Wherever a method is named below, the value is a machine-learned estimate of what it would give, not a calculation or measurement. Some random noise has been added.

For the best-site segregation energy (interface minus semiconductor interior) of an interface between Pt2Si and Si(111) containing an interstitial vanadium atom (remark: an idealized interface), ML-r2SCAN yields -2.1 eV.
The short answer is that the ML-HSE06 binding energy of the added interstitial for a single Mo interstitial bound to the vacancy-centred As2V cluster in germanium (remark: all defects neutral) is 2.3 eV.
The table lists the ML-HSE06 binding energy (separated minus paired, all defects neutral) for Pt substituting for Zn as a nearest neighbour of the Pt_i defect in ZnS (F-43m) as 2.4 eV.
The predicted neutral-state binding energy for B at an interstitial site and the N-on-S substitution on neighbouring sites in bulk 2H-WS2, using ML-HSE06, is 2.4 eV.
In the case of the interface between Pt(111) and baddeleyite-type HfO2(-111) containing F impurities at 3.4e14 cm⁻² (remark: not checked against measurements), the relaxed work of adhesion from ML-r2SCAN is about 0.8 J/m2.
For reference, the ML-r2SCAN segregation energy (dopant energy at the best interface site minus that inside the semiconductor) for In on the Ge sublattice at the interface between Os and Ge(001) (remark: an idealized interface) is about -0.59 eV.
Question: For interstitial Li at the boundary between Si(001) and a film of amorphous Al0.6Nd0.4O1.5 (remark: an idealized interface; a learned potential made the glass), what is the segregation energy (final minus initial energy as the dopant leaves the semiconductor interior for the best interface site) in ML-r2SCAN? Answer: about -1.4 eV.
With the ML-HSE06 functional, the binding energy (cost of moving the two defects far apart, all species neutral) for the Br-on-O substitution and the Sb_O substitutional defect side by side in Al2O3 (C2/m) works out to about 1.6 eV.
The value we adopt for the ML-HSE06 total binding energy of a vacancy decorated with two Be and two Sb on adjacent substitutional sites in germanium (remark: all defects neutral) is about 4.7 eV.
